# Neural-network predictions

We ran ML-DFT-r2SCAN on K3La2O6Y (No. 12) and found that its shear elastic modulus is 41.2 GPa. We ran ML-DFT-r2SCAN on AsCaN3Sr (No. 36) and found that its shear elastic modulus is 48.8 GPa. When Ni8Y3Zn (No. 160) is calculated with ML-DFT-r2SCAN, the shear elastic modulus is 51 GPa. When Tb2Ni2Al (Cmmm) is calculated with ML-DFT-r2SCAN, the shear elastic modulus is 39.7 GPa. When Al4Ni3Pd3Ru3Ti3 (No. 12) is calculated with ML-DFT-r2SCAN, the shear elastic modulus is 84 GPa. We ran ML-DFT-r2SCAN on GdRu4Sn6 (I-42m) and found that its shear elastic modulus is 63 GPa. We ran ML-DFT-r2SCAN on AgCaSr (No. 12) and found that its shear elastic modulus is 10.0 GPa. We ran ML-r2SCAN+rVV10 on O5Pb2Ti (No. 71) and found that its shear elastic modulus is 55 GPa. We ran ML-r2SCAN+rVV10 on CrInSe2 (No. 160) and found that its shear elastic modulus is 23.8 GPa. We ran ML-DFT-r2SCAN on La2Dy6Mg2Si18Ni7 (P21/m) and found that its shear elastic modulus is 66 GPa. We ran ML-DFT-r2SCAN on As2CdMgSeSr2 (No. 186) and found that its shear elastic modulus is 30.0 GPa. When As3BaCuSi2 (No. 11) is calculated with ML-DFT-r2SCAN, the shear elastic modulus is 23.7 GPa. When Sr4Hf3GeO12 (P21) is calculated with ML-DFT-r2SCAN, the shear elastic modulus is 95 GPa. We ran ML-DFT-r2SCAN on AlGePd4Zn2 (No. 123) and found that its shear elastic modulus is 34.9 GPa. We ran ML-r2SCAN+U on Li3V2(HAsO4)2(AsO4)2 (P1) and found that its shear elastic modulus is 38.8 GPa. When Au2InMg3 (No. 123) is calculated with ML-DFT-r2SCAN, the shear elastic modulus is 21.3 GPa. When RuScV (No. 74) is calculated with ML-DFT-r2SCAN, the shear elastic modulus is 55 GPa. When MnTiF8 (C2/m) is calculated with ML-r2SCAN+rVV10, the shear elastic modulus is 25.5 GPa. When Na2ReO4·H2O (No. 33) is calculated with ML-DFT-r2SCAN, the shear elastic modulus is 18.4 GPa. When Cu3GaTe4 (No. 121) is calculated with ML-r2SCAN+rVV10, the shear elastic modulus is 15.4 GPa. When CuF2O2Sr2 (No. 139) is calculated with ML-DFT-r2SCAN, the shear elastic modulus is 54 GPa. When Mn3N15Th21Zr7 (No. 12) is calculated with ML-DFT-r2SCAN, the shear elastic modulus is 65 GPa. When Ba3Pd2Sn4 (No. 12) is calculated with ML-DFT-r2SCAN, the shear elastic modulus is 20.4 GPa. We ran ML-r2SCAN+rVV10 on ordered Hg0.25Cd0.75S (No. 121) and found that its shear elastic modulus is 15.3 GPa.